Estimates for ideal, clean interfaces

hexagonal Ni3N(0001)/hexagonal HfB2(10-11) | ML-estimated r2SCAN+rVV10 | ideal work of separation (W_sep) 4.62 J/m²
P63/mmc Tb(0001) on Fm-3m Li2Te(111) | ML-estimated r2SCAN+rVV10 (remark: this method failed a lab check: work of separation) | ideal work of separation (W_sep) 1.01 J/m²
P4/nmm LiOH(001) on Ibam Ba2ZnBi2(010) | ML-estimated r2SCAN+rVV10 | ideal work of separation (W_sep) 0.47 J/m²
orthorhombic CdUO4(010)/tetragonal AgInS2(110) | ML-estimated r2SCAN+rVV10 | ideal work of separation (W_sep) 0.62 J/m²
tetragonal Nb5Te4(110)/tetragonal Fe2B(001) | ML-estimated r2SCAN+rVV10 | ideal work of separation (W_sep) 2.03 J/m²
cubic LiTl(110)/cubic Al(111) | ML-estimated r2SCAN+rVV10 | ideal work of separation (W_sep) 1.2 J/m²
Pnma NiSi(111) on Fm-3m SnF3(100) | ML-estimated r2SCAN+rVV10 (remark: this method failed a lab check: work of separation) | ideal work of separation (W_sep) 0.87 J/m²
Pnma PtSi(100) on P6/mmm CoSn(20-21) | ML-estimated r2SCAN+rVV10 | ideal work of separation (W_sep) 2.54 J/m²
cubic Co2MnGe(100)/cubic CdSe(100) | ML-estimated r2SCAN+rVV10 (remark: this method failed a lab check: work of separation) | ideal work of separation (W_sep) 2.06 J/m²
I-42m V3S(110) on P63/mmc LiO(10-12) | ML-estimated r2SCAN+rVV10 (remark: this method failed a lab check: work of separation) | ideal work of separation (W_sep) 6.27 J/m²
cubic Si(110)/cubic YNiSb(110) | ML-estimated r2SCAN+rVV10 | ideal work of separation (W_sep) 2.21 J/m²
cubic YAg(110)/trigonal GeO2(10-11) | ML-estimated r2SCAN+rVV10 (remark: this method failed a lab check: work of separation) | ideal work of separation (W_sep) 3.2 J/m²
monoclinic Hf2Te(100)/rhombohedral ZnTiO3(10-14) | ML-estimated r2SCAN+rVV10 (remark: this method failed a lab check: work of separation) | ideal work of separation (W_sep) 1.7 J/m²
P-3m1 Sb2Te(0001) on R-3m RbTmO2(10-14) | ML-estimated r2SCAN+rVV10 (remark: this method failed a lab check: work of separation) | ideal work of separation (W_sep) 0.34 J/m²
cubic Mo(100)/monoclinic Co2Al9(101) | ML-estimated r2SCAN+rVV10 | ideal work of separation (W_sep) 4.47 J/m²
rhombohedral Ni3Se2(10-11)/tetragonal Hf2Si(001) | ML-estimated r2SCAN+rVV10 | ideal work of separation (W_sep) 3.52 J/m²